Estimated by a model fitted to DFT

Chevrel-phase Mo3Te4 (10-11) deposited on orthorhombic ScSi (001)
functional: ML-predicted r2SCAN+rVV10
W_sep: 1.19 J m-2

Cmcm ScSi(001) on Pnma NiSi(001)
functional: ML-predicted r2SCAN+rVV10
W_sep: 2.85 J m-2

orthorhombic BaAg2 (011) deposited on hexagonal Re (10-10)
functional: ML-predicted r2SCAN+rVV10
W_sep: 2.36 J m-2

tetragonal Bi2OS2 (001) deposited on trigonal CaCd2Sb2 (0001)
functional: ML-predicted r2SCAN+rVV10
W_sep: 0.51 J m-2

cubic HfRu (111) deposited on cubic GaAs (111)B
functional: ML-predicted r2SCAN+rVV10
remark: this method failed a lab check: work of separation
W_sep: 3.35 J m-2

orthorhombic LaScO3 (100) deposited on perovskite SrBiO3 (010)
functional: ML-predicted r2SCAN+rVV10
W_sep: 2.27 J m-2

tetragonal InBi (001) deposited on rhombohedral InBO3 (10-14)
functional: ML-predicted r2SCAN+rVV10
remark: this method failed a lab check: work of separation
W_sep: 0.42 J m-2

Al (001) on top of Ta2C (01−11)
functional: ML-predicted r2SCAN+rVV10
remark: this method has passed no lab check, and failed one on pairs that react
W_sep: 3.08 J m-2

I41/a CaZnF4(001) on I41/a AgTcO4(001)
functional: ML-predicted r2SCAN+rVV10
W_sep: 0.8 J m-2

cubic Na2S (111) deposited on orthorhombic BaTiO3 (010)
functional: ML-predicted r2SCAN+rVV10
W_sep: 0.45 J m-2

L21 Co2FeAl (111) deposited on B2 HoRh (110)
functional: ML-predicted r2SCAN+rVV10
W_sep: 3.65 J m-2

Sr (001) on top of Li3PO4 (110)
functional: ML-predicted r2SCAN+rVV10
remark: this method failed a lab check: a work of adhesion's change between two substrates
W_sep: 0.51 J m-2

tetragonal Mo2B (001) deposited on perovskite NdScO3 (001)
functional: ML-predicted r2SCAN+rVV10
remark: this method failed a lab check: work of separation
W_sep: 2.3 J m-2

monoclinic CaGa4O7 (100) deposited on cubic Ar (111)
functional: ML-predicted r2SCAN+rVV10
W_sep: 0.16 J m-2

antifluorite Rh2P (111) deposited on trigonal IrGe4 (0001)
functional: ML-predicted r2SCAN+rVV10
W_sep: 2.68 J m-2

P4/mmm CoPt(100) on Pm-3n Nb3Te(111)
functional: ML-predicted r2SCAN+rVV10
W_sep: 4.87 J m-2

Pm-3n Mo3Ga(110) on Fm-3m Na2Se(110)
functional: ML-predicted r2SCAN+rVV10
remark: this method failed a lab check: work of separation
W_sep: 1.64 J m-2

Cr(110) on HfSi2(111) (C49 structure)
functional: ML-predicted r2SCAN+rVV10
remark: this method has passed no lab check, and failed one on pairs that react
W_sep: 4.2 J m-2

cubic SrF2 (111) deposited on rhombohedral BaSnF6 (11-20)
functional: ML-predicted r2SCAN+rVV10
W_sep: 0.58 J m-2

Chevrel-phase Mo3Te4 (01-12) deposited on cubic DyH2 (110)
functional: ML-predicted r2SCAN+rVV10
W_sep: 1.33 J m-2

hexagonal Ho (0001) deposited on C15 ScNi2 (110)
functional: ML-predicted r2SCAN+rVV10
W_sep: 3.55 J m-2

TiSi2 (010) [Cmcm] deposited on tetragonal TaP (001)
functional: ML-predicted r2SCAN+rVV10
W_sep: 4.52 J m-2

cubic TiRu (111) deposited on cubic ScB12 (100)
functional: ML-predicted r2SCAN+rVV10
W_sep: 4.75 J m-2

tetragonal AgGaS2 (101) deposited on matlockite-type PbBrF (001)
functional: ML-predicted r2SCAN+rVV10
W_sep: 0.25 J m-2

tetragonal NiSi3P4 (100) deposited on α-CdP2 (010)
functional: ML-predicted r2SCAN+rVV10
W_sep: 1.26 J m-2

orthorhombic Ta5B6 (010) deposited on D03 Fe3Al (110)
functional: ML-predicted r2SCAN+rVV10
W_sep: 5.7 J m-2

rhombohedral B13C2 (0001) deposited on trigonal MgO2H2 (0001)
functional: ML-predicted r2SCAN+rVV10
remark: this method failed a lab check: work of separation
W_sep: 0.4 J m-2

cubic RuAl (110) deposited on fcc Al (111)
functional: ML-predicted r2SCAN+rVV10
W_sep: 4.33 J m-2

orthorhombic Ti3B4 (001) deposited on orthorhombic Pd3S (111)
functional: ML-predicted r2SCAN+rVV10
W_sep: 4.64 J m-2

cubic Fe (111) deposited on cubic AcH2 (111)
functional: ML-predicted r2SCAN+rVV10
W_sep: 2.8 J m-2

fcc Ag (110) deposited on AlB2-type YbSi2 (11-21)
functional: ML-predicted r2SCAN+rVV10
W_sep: 1.74 J m-2

orthorhombic PdGe (111) deposited on trigonal TiTe2 (0001)
functional: ML-predicted r2SCAN+rVV10
W_sep: 1.01 J m-2